Machine-learning estimates, not calculations

Compound & Symmetry & System & Theory & Remark & Result \\
\hline
sinoite (disilicon dinitride oxide) & - & Na interstitial defect next to Zr on the Si site (Na$_\text{i}$–Zr$_\text{Si}$) & ML-predicted HSE06 & shallow levels aren't counted & (1+/0) CTL above the VBM 4.7 eV \\
beta-silicon nitride & P6$_{3}$/m & Sr on the Si site next to Mg on the Si site (Sr$_\text{Si}$–Mg$_\text{Si}$) & ML-estimated HSE06 & shallow levels aren't counted & (1-/2-) CTL above the VBM 1.76 eV \\
fluorite calcium fluoride & - & O on the F site next to Li on the Ca site (O$_\text{F}$–Li$_\text{Ca}$) & estimated HSE06 & shallow levels aren't counted & (1-/2-) CTL above the VBM 4.95 eV \\
cubic diamond (carbon) & - & Na interstitial defect next to a substitutional P atom (Na$_\text{i}$–P$_\text{C}$) & ML-HSE06 & shallow levels aren't counted & (0/1-) CTL above the VBM 4.95 eV \\